Neural-network predictions

[ML-HSE] a-As₀.₃₈Sb₀.₁₂Te₀.₁₅S₀.₃₅ (remark: a learned potential made the glass): estimated gap without tail states = 1.9 eV